Learned estimates of DFT results for known or invented materials.

K2MgSe2 in I4/mmm by ML-r²SCAN+rVV10 shifted to the HSE06 gap -> real refractive index (589 nm) 2.02